Machine-learning estimates, not calculations

The Li-Cu pair (Li_Ga–Cu_Ga) in wurtzite GaN was studied in surrogate hybrid DFT (HSE06) (remark: shallow levels aren't counted), where its triple acceptor level (2-/3-) below Ec equals 1.4 eV. The Y-C pair (Y_Ti–C_Ti) in anatase (TiO2) was studied in estimated hybrid DFT (HSE06) (remark: shallow levels aren't counted), where its donor level (+/0) below Ec equals 2.58 eV. The Zr-Y pair (Zr_Si–Y_Si) in α-quartz SiO2 was studied in estimated hybrid DFT (HSE06) (remark: shallow levels aren't counted), where its donor level (+/0) below Ec equals 6.6 eV. Within ML-predicted hybrid DFT (HSE06), the Y-C pair (Y_Zn–C_Te) in cubic ZnTe (remark: shallow levels aren't counted) is found to have a transition level (+/-) below Ec of 2.16 eV. Within ML-hybrid DFT (HSE06), the vacancy-Sn pair (V_Al–Sn_Al) in theta-Al2O3 (C2/m) (remark: shallow levels aren't counted) is found to have a double donor level (2+/+) below Ec of 6.49 eV. The Zn-C pair (Zn_Si–C_Si) in zircon-type HfSiO4 was studied in ML-predicted hybrid DFT (HSE06) (remark: shallow levels aren't counted), where its double donor level (2+/+) below Ec equals 6.96 eV. Within surrogate hybrid DFT (HSE06), Sn on Ga's site next to Zr on Ga's site in zinc-blende GaAs (F-43m) (remark: shallow levels aren't counted) is found to have a transition level (2+/0) below Ec of 0.01 eV. The Cd-B pair (Cd_Hf–B_Hf) in polar orthorhombic HfO2 (Pca21) was studied in ML-estimated hybrid DFT (HSE06) (remark: shallow levels aren't counted), where its transition level (4-/5-) below Ec equals 0.32 eV. Within estimated hybrid DFT (HSE06), the Te-Sr pair (Te_N–Sr_Si) in sinoite (Si2N2O) (remark: shallow levels aren't counted) is found to have an acceptor level (0/-) below Ec of 4.17 eV. Vanadium at the Si position paired with Sr at the Si position in 3C-SiC was studied in ML-estimated hybrid DFT (HSE06) (remark: shallow levels aren't counted), where its acceptor level (0/-) below Ec equals 1.18 eV. Within estimated hybrid DFT (HSE06), the Cu-F pair (Cu_i–F_O) in rock-salt MgO (remark: shallow levels aren't counted) is found to have a triple donor level (3+/2+) below Ec of 4.64 eV. Within ML-estimated hybrid DFT (HSE06), the H-Mo pair (H_i–Mo_Ga) in monoclinic Ga2O3 (remark: shallow levels aren't counted) is found to have a double donor level (2+/+) below Ec of 1.46 eV.